formula; space group; system; method; remark; result
Sb24TaB7N32; P1; -; ML-HSE06; -; enthalpy of formation -0.1 eV/atom
hexagonal ZrB2(11-20)/orthorhombic Ag3PSe4(010) Schottky contact; -; -; ML-r2SCAN+rVV10 with HSE06 band edges; this method failed a lab check; n-type SBH 0.8 eV
Co; Fm-3m; dilute Ga solute; ML-r²SCAN; -; heat of solution with respect to the pure elemental solute -0.5 eV
In0.8125Al0.125Ga0.0625P/AlGaSb (Al content 56.25%), strained to InP (001); -; -; ML-HSE06 + SOC; this method failed a lab check; ΔEc (Al0.5625Ga0.4375Sb relative to In0.8125Al0.125Ga0.0625P) 0.4 eV